These calculated values have been blurred a little, so none is exact

approximate HSE06 run on wurtzite gallium(III) nitride (P63mc, No. 186), Li dopant on a Ga site neighboring a C dopant on a N site (remark: C_N–Li_Ga(+3) can rearrange into a lower defect; C_N–Li_Ga can rearrange into a lower defect; the host may rearrange around C_N(+3)) finished: binding energy of the complex ((C_N–Li_Ga)••• formed from C_N••• + Li_Ga×, positive means attraction) = 5.99 eV
approximate HSE06 run on monoclinic ZrO2 (P21/c), Nb on Zr's site next to interstitial O (remark: Nb_Zr–O_i(-3) is lower with its parts further apart; the host may rearrange around Nb_Zr–O_i(-3)) finished: binding energy of the complex ((Nb_Zr–O_i)′′′ formed from Nb_Zr′ + O_i′′, positive means attraction) = -0.9 eV
approximate HSE06 run on wurtzite aluminum nitride (P63mc, No. 186), Mg dopant on an Al site neighboring a B dopant on an Al site finished: binding energy of the complex (neutral defects, positive means attraction) = 0.62 eV
approximate HSE06 run on diamond cubic Si (Fd-3m), Au on Si's site next to In on Si's site finished: binding energy of the complex (neutral defects, positive means attraction) = 1.26 eV
approximate HSE06 run on corundum (aluminum oxide), Y dopant on an Al site neighboring a C dopant on an Al site (remark: C_Al–Y_Al(-4) has rearranged away from the named sites; the host may rearrange around C_Al–Y_Al(-4); the host may rearrange around C_Al(-3)) finished: binding energy of the complex ((C_Al–Y_Al)′′′′ formed from C_Al′′′ + Y_Al× + e⁻, positive means attraction) = 2.65 eV
approximate HSE06 run on monoclinic hafnia, Si dopant on a Hf site neighboring a Nb dopant on a Hf site finished: binding energy of the complex ((Nb_Hf–Si_Hf)′ formed from Nb_Hf′ + Si_Hf×, positive means attraction) = -0.54 eV
approximate HSE06 run on beta-gallium(III) oxide, Li dopant on a Ga site neighboring a Fe dopant on a Ga site finished: binding energy of the complex ((Fe_Ga–Li_Ga)• formed from Fe_Ga× + Li_Ga•, positive means attraction) = 0.22 eV
approximate HSE06 run on 4H-silicon carbide, antisite Si on the C sublattice neighboring a Ga dopant on a Si site (remark: Ga_Si–Si_C can rearrange into a lower defect) finished: binding energy of the complex (neutral defects, positive means attraction) = 0.94 eV
approximate HSE06 run on HfZrO4 (HZO) (Pc, No. 7), H at an interstitial site neighboring a Zr monovacancy, ordered alloy structure (remark: v_Zr–H_i(-5) may not be converged; v_Zr can rearrange into a lower defect) finished: binding energy of the complex (EF at the CBM, positive means attraction) = 0.23 eV
approximate HSE06 run on zinc-blende ZnSe (F-43m), interstitial H next to interstitial H finished: binding energy of the complex (EF at the CBM, positive means attraction) = 1.35 eV